Machine-learning estimates, not calculations

formula, functional, remark, result
WSi2(001) deposited on KCl(110), ML-estimated r²SCAN+rVV10, this method failed a lab check: work of separation, work of interfacial separation 0.39 J/m^2
MgCu2(110) deposited on HfRu(100), ML-estimated r²SCAN+rVV10, -, work of interfacial separation 3.7 J/m^2
YOF(0001) deposited on RuP2(010), ML-estimated r²SCAN+rVV10, -, work of interfacial separation 0.41 J/m^2
Y(0001) on Nb2O5(100) (B-type pentoxide structure), ML-estimated r²SCAN+rVV10, this method failed a lab check: a work of adhesion's change between two substrates, work of separation (WoS) 3.79 J/m^2